crystal  space group  case  theory  remark  result
AgInSe₂ (110) (I4̄2d)/Y₂MoO₆ (010) (C2/c) interface  -  -  ML-r2SCAN+rVV10  this method failed a lab check  ideal work of separation (W_sep) 0.71 J/m2
In0.5625Al0.4375As0.625P0.375/CdS0.875Se0.125 on InP(001)  -  -  ML-HSE06 + SOC  this method failed a lab check  VBM of In₀.₅₆₂₅Al₀.₄₃₇₅As₀.₆₂₅P₀.₃₇₅ relative to CdS₀.₈₇₅Se₀.₁₂₅ 0.94 eV
orthorhombic Pt₃In₂As  Cmcm, #63  -  ML-r²SCAN  -  ΔEf -0.52 eV/atom
tetragonal SnSiO₄  I4₁md, #109  native Si interstitial, in the growth that favours it most  ML-r2SCAN with HSE06 band edges  further charges may be stable  E_form (EF at midgap) 1.48 eV
triclinic Pa(ClO₃)₃·2H₂O  P1̄, #2  -  ML-r2SCAN+rVV10  -  effective mass of holes 10.1 m_0
Bi  C2/m  dilute Ca solute  ML-r2SCAN+rVV10  -  solution energy relative to the elemental solute -1.39 eV
rhombohedral Ba₄ZnSe₅  R3m, #160  -  ML-r2SCAN+rVV10  without LO-TO splitting  maximum zone-center phonon frequency (no LO-TO splitting) 198 cm⁻¹
monoclinic K₂SnW₃O₁₂  C2, #5  -  ML-r²SCAN  -  predicted energy gap 3.47 eV